{"compound": "nickel telluride Ni3Te5", "space_group": "C2/m, No. 12", "system": "Ni–Te antisite pair, charge: 0", "method": "ML-r²SCAN+rVV10", "formation energy of a close antisite pair [eV]": 2.59}
{"compound": "FeSeF", "space_group": "P4/nmm, No. 129", "system": "F–Se antisite pair, charge: 0", "method": "ML-r2SCAN", "formation energy of a close antisite pair [eV]": 1.86}
{"compound": "Ca3Ni7Ga2 intermetallic", "space_group": "R-3m, No. 166", "system": "Ca–Ni antisite pair, charge: 0", "method": "ML-r2SCAN", "formation energy of a close antisite pair [eV]": 2.30}
{"compound": "Ag6GeO4(SeO4)", "space_group": "I41/amd, No. 141", "system": "Ag–Ge antisite pair, charge: 0", "method": "ML-r2SCAN", "formation energy of a close antisite pair [eV]": 4.67}
{"compound": "Ba2Sr3BPPd4Ru2", "space_group": "P3", "system": "Ru and Sr on each other's sites, charge: 0", "method": "ML-r2SCAN", "formation energy of a close antisite pair [eV]": 4.00}
{"compound": "strontium chromium oxide Sr3Cr2O7", "space_group": "I4/mmm, No. 139", "system": "Sr–Cr antisite pair, charge: 0", "method": "ML-r2SCAN", "formation energy of a close antisite pair [eV]": 5.05}
{"compound": "CaRhTi4 intermetallic", "space_group": "Pmma, No. 51", "system": "Ti–Rh antisite pair, charge: 0", "method": "ML-r2SCAN", "formation energy of a close antisite pair [eV]": 1.09}
{"compound": "Mo2GeC", "space_group": "P63/mmc, No. 194", "system": "Ge–Mo antisite pair, charge: 0", "method": "ML-r2SCAN", "formation energy of a close antisite pair [eV]": 3.19}
{"compound": "Hf6FeSn2", "space_group": "P-62m", "system": "Hf and Sn on each other's sites, charge: 0", "method": "ML-r2SCAN", "formation energy of a close antisite pair [eV]": 2.03}
{"compound": "Ti2Ir9Zn", "space_group": "P4/mmm", "system": "Ir and Zn on each other's sites, charge: 0", "method": "ML-r2SCAN", "formation energy of a close antisite pair [eV]": -0.24}
{"compound": "hexagonal Fe2Ge", "system": "Ge–Fe antisite pair, charge: 0", "method": "ML-r2SCAN", "formation energy of a close antisite pair [eV]": 1.43}
{"compound": "FeCo", "space_group": "P4/nmm", "system": "Co and Fe on each other's sites, charge: 0", "method": "ML-r2SCAN", "formation energy of a close antisite pair [eV]": 0.22}
{"compound": "MnFeRu4Al4 intermetallic", "space_group": "R-3m, No. 166", "system": "Al–Ru antisite pair, charge: 0", "method": "ML-r2SCAN", "formation energy of a close antisite pair [eV]": 0.77}
{"compound": "chromium germanide Cr3Ge", "space_group": "Pm-3n, No. 223", "system": "Cr–Ge antisite pair, charge: 0", "method": "ML-r2SCAN", "formation energy of a close antisite pair [eV]": 2.11}
{"compound": "actinium yttrium oxide AcYO3", "space_group": "Ibca, No. 73", "system": "Ac–Y antisite pair, charge: 0", "method": "ML-r2SCAN", "formation energy of a close antisite pair [eV]": 0.12}
{"compound": "Ni4Al11", "space_group": "P-1", "system": "Al and Ni on each other's sites, charge: 0", "method": "ML-r2SCAN", "formation energy of a close antisite pair [eV]": 1.67}
{"compound": "PbMgTeO6", "space_group": "P-31c, No. 163", "system": "Mg–Te antisite pair, charge: 0", "method": "ML-r2SCAN", "formation energy of a close antisite pair [eV]": 4.42}
{"compound": "Ni2SnSi", "space_group": "Pbcm", "system": "Sn and Si on each other's sites, charge: 0", "method": "ML-r2SCAN", "formation energy of a close antisite pair [eV]": 0.40}
{"compound": "La2Y3Ge4", "space_group": "P21/c", "system": "La and Y on each other's sites, charge: 0", "method": "ML-r2SCAN", "formation energy of a close antisite pair [eV]": 0.29}
{"compound": "YPdSb2", "space_group": "P4/nmm", "system": "Pd and Sb on each other's sites, charge: 0", "method": "ML-r²SCAN+rVV10", "formation energy of a close antisite pair [eV]": 2.07}
{"compound": "PdO2", "space_group": "Pbca", "system": "Pd and O on each other's sites, charge: 0", "method": "ML-r²SCAN+rVV10", "formation energy of a close antisite pair [eV]": 5.32}
{"compound": "Ba2Np2O7", "space_group": "Imma", "system": "Ba and Np on each other's sites, charge: 0", "method": "ML-r²SCAN+U", "formation energy of a close antisite pair [eV]": 3.14}
{"compound": "BaGeSe3", "space_group": "Pnma, No. 62", "system": "Ba–Ge antisite pair, charge: 0", "method": "ML-r2SCAN", "formation energy of a close antisite pair [eV]": 3.58}
{"compound": "AgGaAl4 intermetallic", "space_group": "P2/c, No. 13", "system": "Ag–Al antisite pair, charge: 0", "method": "ML-r2SCAN", "formation energy of a close antisite pair [eV]": 0.06}
{"compound": "aluminum tin phosphide Al5Sn3P", "space_group": "P63/mcm, No. 193", "system": "Sn–Al antisite pair, charge: 0", "method": "ML-r2SCAN", "formation energy of a close antisite pair [eV]": 0.59}
{"compound": "Sn3O5Te", "space_group": "Pca21, No. 29", "system": "Sn–Te antisite pair, charge: 0", "method": "ML-r2SCAN", "formation energy of a close antisite pair [eV]": 3.00}
{"compound": "Zr2Au intermetallic", "space_group": "I4/mmm, No. 139", "system": "Au–Zr antisite pair, charge: 0", "method": "ML-r2SCAN", "formation energy of a close antisite pair [eV]": 2.13}
{"compound": "TiMn6Sn6 intermetallic", "space_group": "P6/mmm, No. 191", "system": "Ti–Sn antisite pair, charge: 0", "method": "ML-r2SCAN", "formation energy of a close antisite pair [eV]": 1.30}
{"compound": "gallium zinc oxide Ga2ZnO4", "space_group": "Fd-3m, No. 227", "system": "Ga–Zn antisite pair, charge: 0", "method": "ML-r2SCAN", "formation energy of a close antisite pair [eV]": 0.56}
{"compound": "BaY4Ag5", "space_group": "P4/mmm", "system": "Ag and Y on each other's sites, charge: 0", "method": "ML-r2SCAN", "formation energy of a close antisite pair [eV]": 1.48}
{"compound": "antimony(III) selenide", "space_group": "Pnma, No. 62", "system": "Se–Sb antisite pair, charge: 0", "method": "ML-r²SCAN+rVV10", "formation energy of a close antisite pair [eV]": 2.03}
{"compound": "triclinic CaSi2O5", "system": "Ca–Si antisite pair, charge: 0", "method": "ML-r2SCAN", "formation energy of a close antisite pair [eV]": 5.34}